ML estimates for possibly hypothetical materials (not calculations)

When the rhombohedral MgCN2(01-12)/tetragonal AlGaAs2(001) [zincblende (100)] interface is calculated with ML-r²SCAN+rVV10 with HSE06 band edges, the valence band offset of MgCN2 with respect to AlGaAs2 is -2.39 eV.